Estimates for ideal, clean interfaces

CuAl2(211) deposited on hexagonal Co(0001) by estimated r²SCAN+rVV10 → work of separation 3.7 J/m²
Mg(0001) in contact with baddeleyite-type ZrO2(001) by estimated r²SCAN+rVV10 (remark: this method failed a lab check: a work of adhesion's change between two substrates) → work of separation 1 J/m²